K$_{2}$Er$_{2}$B$_{2}$TeO$_{10}$ (space group P2$_{1}$) by ML-DFT-r2SCAN -> formation energy -2.66 eV/atom
SiSe2 (space group P-3m1), Ir on Si's site, in the growth that favours it most by ML-r²SCAN+rVV10 with HSE06 band edges (remark: further charges may be stable) -> formation energy with Fermi level in mid gap 0.58 eV
CeAl4C4 (space group I4/m) by ML-DFT-r2SCAN -> hole mass 1.00 m_e
a-Ge$_{22}$Te$_{26}$Se$_{52}$ by ML-r²SCAN+rVV10 (remark: a learned potential made the glass) -> formation energy -0.09 eV/atom